Estimates, from a fitted model

For each compound: ML-estimated band gap [electronvolts]; ML-estimated total thermal conductivity [W m⁻¹ K⁻¹]; ML-estimated atomic volume [Å³]; ML-estimated high-frequency relative permittivity
Al1.99NiSb0.01O4: 3.44 8 9.5 3.22
ZrCdO3: 4.31 5.2 12.9 4.24
TmPr2ClO4: 4.67 2.6 17.1 3.90
BaCdSiSe4: 3.03 0.76 29 5.5
VS0.05O0.95Cl: 1.93 5.2 16.6 4.03
RbZn4Ga5Te12: 1.65 1.5 31 7.7
Dy4Te3O4: 1.30 6.4 20 7.7
TmO66: 2.95 1.9 14.4 2.74
SnS0.2Se1.8: 1.24 3.0 26 9.2
Ba13Ge0.3Si5.7Sn8As22: 0.81 1.1 29 10.6
Sr2MgAs0.4P1.6 (Cmc21): 1.76 1.6 27 6.8
ordered AgGaTe0.5Se1.5: 1.58 0.73 26 7.4
Cs2OsCl6: 1.73 0.75 30 3.34
K3Ga3Si7Se20: 2.79 0.8 27 5.4
Na5CoHSe4: 1.96 1.1 23 4.03
Na2Zn(SiSe3)2: 2.96 0.9 25 4.89